Rough figures, taken from calculations and perturbed at random

{"compound": "ordered Hf0.5Zr0.5O2", "space_group": "Pc", "system": "pair made of substitutional C on the O site and substitutional Ga on the Hf site, ordered alloy phase", "method": "approximate HSE", "association energy for neutral defects (> 0 is attractive) [eV]": 3.81}
{"compound": "alpha-Al2O3", "space_group": "R-3c", "system": "Cl on O's site next to N on O's site", "method": "approximate HSE", "(+/0) CTL above the VBM [eV]": 2.91}
{"compound": "α-quartz SiO2", "space_group": "P3_221", "system": "migration of the Zr interstitial, q=+2, unpaired electrons: 2", "method": "approximate r²SCAN", "E_mig along [0 0 1] [eV]": 0.12}
{"compound": "monoclinic HfO2", "space_group": "P2_1/c", "system": "pair made of substitutional In on the Hf site and substitutional Sn on the Hf site", "method": "approximate HSE", "association energy for In_Hf^0 + Sn_Hf^0 ⇌ (In_Hf–Sn_Hf)^0 (> 0 is attractive) [eV]": -0.21}